Neural-network predictions for real and hypothetical materials

Task: estimate the ML-r2SCAN+rVV10 shifted to the HSE06 gap result for rubidium lithium thorium selenide (RbLiThSe3) (Cmcm).
Answer: Abbe value 12

Task: estimate the ML-r2SCAN+rVV10 shifted to the HSE06 gap result for BiO(NO3) (Pcca).
Answer: Abbe value 24

Task: estimate the ML-r2SCAN+rVV10 shifted to the HSE06 gap result for C22H28Cl2N4O2PtS2 (P-1).
Answer: Abbe value 20

Task: estimate the ML-r2SCAN+rVV10 shifted to the HSE06 gap result for potassium lithium titanium selenide (K2Li2TiSe4) (I-42m).
Answer: Abbe value 10

Task: estimate the ML-r2SCAN+rVV10 shifted to the HSE06 gap result for Zn(NH3)2Se4 (P21).
Answer: Abbe value 6

Q: What does ML-r2SCAN+rVV10 shifted to the HSE06 gap give for strontium cadmium chloride (SrCd2Cl6) (C2/m)?
A: The Abbe value is 39.

Task: estimate the ML-r2SCAN+rVV10 shifted to the HSE06 gap result for CsRb2HSe (P1).
Answer: Abbe value 13

Task: estimate the ML-r2SCAN+U shifted to the HSE06 gap result for LiTiVF6 (C2/c).
Answer: Abbe value 26

Q: What does ML-r2SCAN+rVV10 shifted to the HSE06 gap give for Rb3NbSe4 (Pnma)?
A: The Abbe value is 7.

Task: estimate the ML-r2SCAN shifted to the HSE06 gap + SOC result for rubidium nickel iodide (RbNiI2) (R-3m).
Answer: Abbe value 13

Task: estimate the ML-r2SCAN shifted to the HSE06 gap result for Na2LiBN2 (C2/m).
Answer: Abbe value 25

Q: What does ML-r2SCAN+rVV10 shifted to the HSE06 gap give for Cs2MgI2Cl2 (I4/mmm)?
A: The Abbe value is 31.

Q: What does ML-r2SCAN shifted to the HSE06 gap give for K3Li3Al2F12 (Ia-3d)?
A: The Abbe value is 128.

Task: estimate the ML-r2SCAN shifted to the HSE06 gap result for lanthanum bismuth oxide (La5Bi11O24) (P1).
Answer: Abbe value 16

Q: What does ML-r2SCAN+rVV10 shifted to the HSE06 gap give for Na2MgI2Cl2 (I4/mmm)?
A: The Abbe value is 29.

Task: estimate the ML-r2SCAN shifted to the HSE06 gap result for Ca3NbAlV2Fe2O15 (P1).
Answer: Abbe value 19

Task: estimate the ML-r2SCAN shifted to the HSE06 gap result for lithium yttrium technetium nitride (Li2YTcN4) (Pmn21).
Answer: Abbe value 9

Task: estimate the ML-r2SCAN shifted to the HSE06 gap result for Rb7TlTe4 (R-3m).
Answer: Abbe value 6

Task: estimate the ML-r2SCAN+rVV10 shifted to the HSE06 gap result for RbCs(NH2)2 (Pm).
Answer: Abbe value 26

Task: estimate the ML-r2SCAN shifted to the HSE06 gap result for Sr4Ta3O10(VO4) (P1).
Answer: Abbe value 25

Task: estimate the ML-r2SCAN shifted to the HSE06 gap result for CsNi(CO3)F (P-6m2).
Answer: Abbe value 55

Task: estimate the ML-r2SCAN+rVV10 shifted to the HSE06 gap result for Fr2NaGdCl6 (Fm-3m).
Answer: Abbe value 58

Task: estimate the ML-r2SCAN shifted to the HSE06 gap result for barium lanthanum niobium oxide (Ba2LaNbO6) (Pn-3).
Answer: Abbe value 29

Q: What does ML-r2SCAN+rVV10 shifted to the HSE06 gap give for La5H6N2ClSe (P21/c)?
A: The Abbe value is 11.